Approximate values from a learned model for real and hypothetical materials.

Task: estimate the ML-r2SCAN result for Ga₅Bi₃B₃RhO₁₈ (I4̄, No. 82).
Answer: predicted E_gap 2.18 eV